ML estimates

With ML-r2SCAN meta-GGA, we obtain for hexagonal intermetallic Zr₃Ni₁₃Pt₃Au in No. 193 a formation energy with SOC of -0.37 eV atom⁻¹.
Calculations on CdLa2HfO6 in P21/c with ML-r2SCAN meta-GGA yield a formation energy with SOC of -3.25 eV atom⁻¹.
With ML-r2SCAN+U, we obtain for Cu3Mg3W2O12 in I213 a formation energy with SOC of -2.11 eV atom⁻¹.
Calculations on Zr2TaS6 in C2/m with ML-r2SCAN+rVV10 yield a formation energy with SOC of -1.58 eV atom⁻¹.
With ML-r2SCAN meta-GGA, we obtain for monoclinic SiBi₄Pt₈Rh in No. 12 a formation energy with SOC of -0.15 eV atom⁻¹.
Calculations on tetragonal Cr₃SbS₂ in No. 139 with ML-r2SCAN+rVV10 yield a formation energy with SOC of -0.55 eV atom⁻¹.
With ML-r2SCAN meta-GGA, we obtain for HfTi in P-6m2 a formation energy with SOC of 0.06 eV atom⁻¹.
Calculations on orthorhombic actinium protactinium telluride Ac₂Pa₂Te₇ in No. 44 with ML-r2SCAN+rVV10 yield a formation energy with SOC of -1.44 eV atom⁻¹.